These calculated values have been blurred a little, so none is exact

Formula; Space group; Case; Method; Remark; Result
3C-SiC; -; Al_Si substitutional defect in the first coordination shell of a vacancy left by a missing Si atom; approximate HSE06; "Al_Si–v_Si(0) can rearrange into a lower defect; Al_Si–v_Si can rearrange into a lower defect; Al_Si(0) may not be converged; v_Si can rearrange into a lower defect"; association energy for Al_Si(0) + v_Si(0) → Al_Si–v_Si(0) 0.26 eV
β-Ga2O3; -; complex of Al substituting for Ga and N at an O site; approximate HSE06; -; neutral binding energy 0.38 eV
C; Fd-3m; N-on-C substitution and the S-on-C substitution side by side; approximate HSE06; -; fixed-charge binding energy for N_C(+1) + S_C(+1) → N_C–S_C(+2) 0.69 eV
h-BN; -; Al substituting for B directly beside the B_N substitutional defect; approximate HSE06; -; binding energy (positive if they attract) (Al_B(0) + B_N(-1) → Al_B–B_N(-1)) 0.55 eV
silicon; -; C atom occupying a Si site next to a vacancy on the Si site; approximate HSE06; -; binding energy for C_Si(0) + v_Si(+1) → C_Si–v_Si(+1) 0.36 eV
In0.5Ga0.5As, with In and Ga in alternate (001) planes (the real alloy is mostly random); -; C on As's site next to C on As's site; approximate HSE06; the host may rearrange around C_As–C_As(0); binding energy in the neutral charge state 0.81 eV
molybdenite (MoS2); P63/mmc; P on the S sublattice and Ta at a site normally held by Mo side by side; approximate HSE06; -; binding energy (positive if they attract) (P_S(-1) + Ta_Mo(-1) → P_S–Ta_Mo(-2)) -0.89 eV
bixbyite In2O3; Ia-3; Zn on In's site next to a vacancy of In; approximate HSE06; "the host may rearrange around Zn_In–v_In(0); the host may rearrange around v_In(+1)"; reaction energy gain for Zn_In(-1) + v_In(+1) → Zn_In–v_In(0) 1.14 eV
monoclinic ZrO2; -; Ga on Zr's site next to Ti on Zr's site; approximate HSE06; "the host may rearrange around Ga_Zr–Ti_Zr(+2); the host may rearrange around Ga_Zr(+2); the host may rearrange around Ti_Zr(+2)"; binding energy for E_F pinned at the host's own trapped hole's level 0.42 eV
α-quartz SiO2; -; B-on-Si substitution immediately neighbouring a single B atom replacing Si; approximate HSE06; the host may rearrange around B_Si–B_Si(0); binding energy (positive if they attract) (between neutral defects) 2.27 eV
zinc-blende SiGe; -; complex of boron replacing a silicon atom and a vacant germanium site, an ordered alloy; approximate HSE06; "B_Si–v_Ge(-2) can rearrange into a lower defect; B_Si(-1) can rearrange into a lower defect; v_Ge(-1) can rearrange into a lower defect"; binding energy of the -2 complex -0.23 eV
monoclinic HfO2; P21/c; Si at a Hf site beside an In_Hf substitution; approximate HSE06; -; neutral complex dissociation energy 1.35 eV